Machine-learning estimates, not calculations

crystal & functional & remark & work of separation [J/m²] \\
\hline
Co$_2$MnSn(100) (Fm-3m) with a Ti$_3$Al(0001) (P6$_3$/mmc) overlayer & ML-r²SCAN+rVV10 & - & 4.9 \\
Tc(10-10) (P6$_3$/mmc) with a Pt$_2$Ge$_3$(100) (Pnma) overlayer & ML-r²SCAN+rVV10 & - & 3.5 \\
GeS(100) (Pnma) with a PbTe(100) (Fm-3m) overlayer & ML-r²SCAN+rVV10 & - & 0.4 \\
MoSi$_2$(110) (I4/mmm) with a HfTe$_5$(010) (Cmcm) overlayer & ML-r²SCAN+rVV10 & - & 0.9 \\
Ti$_2$O(10-10) (P-3m1) with a TiTc(110) (Pm-3m) overlayer & ML-r²SCAN+rVV10 & - & 4.8 \\
InP(110) (F-43m) with a PrMg$_2$(111) (Fd-3m) overlayer & ML-r²SCAN+rVV10 & this method failed a lab check: work of separation & 2.1 \\
TaRu(101) (P4/mmm) with a TaSb$_2$(10-1) (C2/m) overlayer & ML-r²SCAN+rVV10 & - & 2.4 \\
InGaN$_2$(100) (Pmc2$_1$) [wurtzite (11-20)] with a PtCoO$_2$(0001) (R-3m) overlayer & ML-r²SCAN+rVV10 & this method failed a lab check: work of separation & 3.6 \\
Fm-3m Pd(100) on I41/amd Mo2N(001) & ML-r²SCAN+rVV10 & - & 3.8 \\
P63/mmc Co(10-11) on Fm-3m BaS(100) & ML-r²SCAN+rVV10 & this method failed a lab check: work of separation & 1.3 \\
SrAs(10-10) (P-62m) with a Zr$_2$Si(101) (I4/mcm) overlayer & ML-r²SCAN+rVV10 & this method failed a lab check: work of separation & 1.8 \\
PdAs$_2$(111) (Pa-3) with a ScNi$_2$(111) (Fd-3m) overlayer & ML-r²SCAN+rVV10 & - & 3.7 \\
Sr$_2$PdO$_3$(001) (Immm) with a WC(10-11) (P-6m2) overlayer & ML-r²SCAN+rVV10 & this method failed a lab check: work of separation & 1.7 \\
Ti$_3$O(10-11) (P-31c) with a CoSn$_2$(101) (I4/mcm) overlayer & ML-r²SCAN+rVV10 & - & 3.4 \\
Ca(001) on Na2O(111) (antifluorite structure) & ML-r²SCAN+rVV10 & this method failed a lab check: a work of adhesion's change between two substrates & 0.4 \\
Cmcm YGe3(010) on Cmcm CrB(010) & ML-r²SCAN+rVV10 & - & 4.1 \\